Surrogate-model predictions

baddeleyite-type HfO$_2$, As–Ta complex (AsO–TaHf)
functional: surrogate HSE06 hybrid DFT
binding energy ((As$_{O}$-Ta$_{Hf}$)[2+] formed from As$_{O}$[1+] + Ta$_{Hf}$[1+], > 0 is attractive): 0.16 eV